# ML estimates for known or invented materials (not calculations)

According to ML-r2SCAN+rVV10 on a learned potential's paths, indium vacancy (V<sub>In</sub>) diffusion in NaIn<sub>3</sub>Sb<sub>3</sub>P<sub>5</sub> in F-43m (ion charge: 3, path: the easiest) has a migration barrier of 1.2 eV.
According to ML-HSE06 on a learned potential's paths, Cu migration by the vacancy mechanism in CuBi2O4 in P42/mbc (charge: 2, path: the easiest) has a migration barrier of 1.4 eV.
According to ML-r2SCAN on a learned potential's paths, molybdenum vacancy (V<sub>Mo</sub>) diffusion in Nb<sub>14</sub>MoSn in P4/mmm (path: the easiest) has a migration barrier of 1.8 eV.
At the ML-r2SCAN on a learned potential's paths level, Ga migration by the interstitial mechanism in BaGaSn in P-6m2 (path: the easiest) shows a migration barrier of 0.5 eV.
According to ML-r2SCAN on a learned potential's paths, migration of the selenium interstitial in LaSe in Fm-3m (path: the easiest) has a migration barrier of 0.4 eV.
At the ML-HSE06 on a learned potential's paths level, magnesium vacancy (V<sub>Mg</sub>) diffusion in MgGd<sub>2</sub>SnN<sub>4</sub> in I-42m (ion charge: 2, path: the easiest) shows a migration barrier of 2.7 eV.
At the ML-r2SCAN on a learned potential's paths level, silicon vacancy (V<sub>Si</sub>) diffusion in Ge<sub>2</sub>Si<sub>2</sub>Te<sub>3</sub> in R-3m (path: the easiest) shows a migration barrier of 1.3 eV.
At the ML-r2SCAN on a learned potential's paths level, B migration by the vacancy mechanism in ReB4OsRh4 in P42/nmc (path: the easiest) shows a migration barrier of 2.1 eV.
According to ML-r2SCAN on a learned potential's paths, strontium vacancy (V<sub>Sr</sub>) diffusion in SrSi<sub>2</sub>O<sub>5</sub> in Pnma (ion charge: 2, path: the easiest) has a migration barrier of 1.9 eV.
According to ML-r2SCAN on a learned potential's paths, magnesium vacancy (V<sub>Mg</sub>) diffusion in MgMoO<sub>4</sub> in P2/c (ion charge: 2, path: the easiest) has a migration barrier of 1.6 eV.
According to ML-r2SCAN on a learned potential's paths, lithium vacancy (V<sub>Li</sub>) diffusion in Li<sub>2</sub>CdZrF<sub>8</sub> in I-4 (ion charge: 1, path: the easiest) has a migration barrier of 0.8 eV.
At the ML-r2SCAN on a learned potential's paths level, migration of the indium interstitial in LaMgIn in P-62m (path: the easiest) shows a migration barrier of 0.5 eV.
According to ML-r2SCAN on a learned potential's paths, tin vacancy (V<sub>Sn</sub>) diffusion in Ca<sub>5</sub>SnS<sub>6</sub> in C2/m (ion charge: 1, path: the easiest) has a migration barrier of 2.3 eV.
According to ML-r2SCAN+U on a learned potential's paths, Ca migration by the vacancy mechanism in CaSO3 in C2/m (charge: 2, path: the easiest) has a migration barrier of 1.4 eV.
According to ML-r2SCAN on a learned potential's paths, Sr migration by the vacancy mechanism in Sr5(BO3)3F in Cm (charge: 2, path: the easiest) has a migration barrier of 1.0 eV.
At the ML-HSE06 on a learned potential's paths level, migration of the barium interstitial in BaMoO<sub>4</sub> in P4/mmm (ion charge: 2, path: the easiest) shows a migration barrier of 0.3 eV.
According to ML-r2SCAN on a learned potential's paths, germanium vacancy (V<sub>Ge</sub>) diffusion in Ta<sub>2</sub>Ge<sub>3</sub>Sn in Pmma (path: the easiest) has a migration barrier of 0.6 eV.
At the ML-r2SCAN on a learned potential's paths level, manganese vacancy (V<sub>Mn</sub>) diffusion in ZnMnSe<sub>2</sub> in P3m1 (ion charge: 1, path: the easiest) shows a migration barrier of 0.9 eV.
According to ML-r2SCAN+U on a learned potential's paths, K migration by the vacancy mechanism in K2NiScF7 in Imm2 (charge: 1, path: the easiest) has a migration barrier of 0.7 eV.
According to ML-r2SCAN on a learned potential's paths, dysprosium vacancy (V<sub>Dy</sub>) diffusion in Dy<sub>2</sub>SiO<sub>5</sub> in P2<sub>1</sub>/c (ion charge: 3, path: the easiest) has a migration barrier of 2.4 eV.
According to ML-r2SCAN on a learned potential's paths, zinc vacancy (V<sub>Zn</sub>) diffusion in HfTaZn<sub>2</sub>In in Amm2 (path: the easiest) has a migration barrier of 0.9 eV.
At the ML-HSE06 on a learned potential's paths level, oxygen vacancy (V<sub>O</sub>) diffusion in Yb(OH)<sub>2</sub>Cl in Pnma (ion charge: -2, path: the easiest) shows a migration barrier of 0.7 eV.
At the ML-r2SCAN on a learned potential's paths level, phosphorus vacancy (V<sub>P</sub>) diffusion in Ti<sub>6</sub>Sb<sub>2</sub>P in P-62m (path: the easiest) shows a migration barrier of 2.4 eV.
According to ML-HSE06 on a learned potential's paths, migration of the nickel interstitial in Y<sub>8</sub>MnNi<sub>8</sub>Bi<sub>7</sub> in F-43m (ion charge: 3, path: the easiest) has a migration barrier of 0.9 eV.
According to ML-HSE06 on a learned potential's paths, lithium vacancy (V<sub>Li</sub>) diffusion in LiMgFeF<sub>6</sub> in P321 (ion charge: 1, path: the easiest) has a migration barrier of 0.8 eV.
At the ML-HSE06 on a learned potential's paths level, tungsten vacancy (V<sub>W</sub>) diffusion in W<sub>2</sub>Te<sub>3</sub>Se in P6<sub>3</sub>/mmc (ion charge: 2, path: the easiest) shows a migration barrier of 2.3 eV.
At the ML-r2SCAN+rVV10 on a learned potential's paths level, Ni migration by the vacancy mechanism in Ni2SbSe2 in P63/mmc (path: the easiest) shows a migration barrier of 1.6 eV.
According to ML-r2SCAN on a learned potential's paths, Cr migration by the interstitial mechanism in ZrCrGe in Pnma (path: the easiest) has a migration barrier of 0.8 eV.
According to ML-r2SCAN+U on a learned potential's paths, cesium vacancy (V<sub>Cs</sub>) diffusion in CsCuO<sub>2</sub> in R-3 (ion charge: 2, path: the easiest) has a migration barrier of 0.6 eV.
According to ML-HSE06 on a learned potential's paths, O migration by the vacancy mechanism in Fe2Bi2MoO9 in R-3 (charge: -2, path: the easiest) has a migration barrier of 0.7 eV.
At the ML-r2SCAN on a learned potential's paths level, Ni migration by the interstitial mechanism in MgNi7 in P4132 (path: the easiest) shows a migration barrier of 0.2 eV.
At the ML-r2SCAN on a learned potential's paths level, migration of the selenium interstitial in Cu<sub>2</sub>PdSnSe<sub>4</sub> in I-42m (path: the easiest) shows a migration barrier of 0.4 eV.